Surrogate-model predictions

{"compound": "monoclinic ZrO₂", "space_group": "P2₁/c, #14", "system": "(Kᵢ + S_O) complex", "method": "ML-estimated HSE06", "remark": "shallow levels aren't counted", "charge-state transition level (1+/0) referenced to the VBM [eV]": 5}
{"compound": "alpha-Al₂O₃", "space_group": "R-3c, #167", "system": "(Mnᵢ + Cl_O) complex", "method": "estimated HSE06", "E_b (Cl_O• + Mnᵢ• -> (Cl_O–Mnᵢ)••, energy released on pairing) [eV]": -0.24}
{"compound": "monoclinic HfO₂", "system": "vanadium interstitial paired with the N interstitial", "method": "ML-HSE06", "remark": "shallow levels aren't counted", "charge-state transition level (6+/5+) referenced to the VBM [eV]": 0.49}